# Values estimated by a neural network (not simulated directly)

We ran ML-r2SCAN on the Mn impurity in Ni at T = 500 K and found that its grain-boundary segregation free energy ΔG_seg is -0.22 eV.
When H in Ru at 600 K is calculated with ML-r2SCAN, the grain-boundary segregation free energy ΔG_seg is -0.50 eV.
We ran ML-r2SCAN on the Pd impurity in Mo at T = 550 K and found that its grain-boundary segregation free energy ΔG_seg is -1.18 eV.
We ran ML-r2SCAN on Li in Ti at 500 K and found that its grain-boundary segregation free energy ΔG_seg is -0.16 eV.
When the Rh impurity in Ru at T = 500 K is calculated with ML-r2SCAN, the grain-boundary segregation free energy ΔG_seg is -0.19 eV.
We ran ML-r2SCAN on the Sn impurity in Ti at T = 800 K and found that its grain-boundary segregation free energy ΔG_seg is -0.23 eV.
When the Cl impurity in W at T = 500 K is calculated with ML-r2SCAN, the grain-boundary segregation free energy ΔG_seg is -2.81 eV.
We ran ML-r2SCAN on the I impurity in Ir at T = 600 K and found that its grain-boundary segregation free energy ΔG_seg is -1.80 eV.
When the K impurity in Pd at T = 500 K is calculated with ML-r2SCAN, the grain-boundary segregation free energy ΔG_seg is -0.99 eV.
When I in hcp Co at 650 K is calculated with ML-r2SCAN, the grain-boundary segregation free energy ΔG_seg is -1.15 eV.
When the Mg impurity in Cu at T = 600 K is calculated with ML-r2SCAN, the grain-boundary segregation free energy ΔG_seg is -0.46 eV.
When the Cl impurity in Al at T = 600 K is calculated with ML-r2SCAN, the grain-boundary segregation free energy ΔG_seg is -1.41 eV.
We ran ML-r2SCAN on the Rh impurity in Al at T = 650 K and found that its grain-boundary segregation free energy ΔG_seg is -0.51 eV.
When Te in Al at 750 K is calculated with ML-r2SCAN, the grain-boundary segregation free energy ΔG_seg is -1.07 eV.
We ran ML-r2SCAN on the Sb impurity in Cu at T = 750 K and found that its grain-boundary segregation free energy ΔG_seg is -0.71 eV.
When the S impurity in Ni at T = 700 K is calculated with ML-r2SCAN, the grain-boundary segregation free energy ΔG_seg is -1.22 eV.